Surrogate-model predictions

ML-r2SCAN+rVV10 predicts that Co2Si-type Ni2Ge(100) on CrB-type TaB(010) has a separation work of 4.6 J m⁻².
ML-r2SCAN+rVV10 gives Li2SiO3(100) covered by CuAu(101) (remark: this method failed a lab check: a work of adhesion's change between two substrates) an ideal work of separation (W_sep) of 0.5 J m⁻².
ML-r2SCAN+rVV10 predicts that cubic Yb(111) on monoclinic TaAs2(20-1) has a separation work of 2.3 J m⁻².
ML-r2SCAN+rVV10 gives P-3m1 TiTe2(0001) on I-42d CuPN2(110) (remark: this method failed a lab check: work of separation) a separation work of 0.5 J m⁻².
ML-r2SCAN+rVV10 gives tetragonal SrS2(112) on half-Heusler NbFeSb(110) a separation work of 2.3 J m⁻².
ML-r2SCAN+rVV10 gives orthorhombic Sr2PdO3(001) on tetragonal CuGaS2(110) a separation work of 0.5 J m⁻².
ML-r2SCAN+rVV10 gives orthorhombic LaOS(201) on cubic SnF3(100) a separation work of 1 J m⁻².
ML-r2SCAN+rVV10 predicts that Cmcm CrB(111) on Fm-3m CoSi2(111) has a separation work of 3.3 J m⁻².
ML-r2SCAN+rVV10 predicts that cubic Rb2Te(111) on NaCl-type LiI(110) has a separation work of 0.2 J m⁻².
ML-r2SCAN+rVV10 predicts that orthorhombic PtGe(001) on hexagonal Li3P(0001) (remark: this method failed a lab check: work of separation) has a separation work of 1.3 J m⁻².
ML-r2SCAN+rVV10 predicts that cubic BeS(110) on cubic CdSe(110) has a separation work of 0.3 J m⁻².
ML-r2SCAN+rVV10 gives α-cristobalite-type SiO2(001) covered by Sc(0001) (remark: this method failed a lab check: a work of adhesion's change between two substrates) an ideal work of separation (W_sep) of 3.2 J m⁻².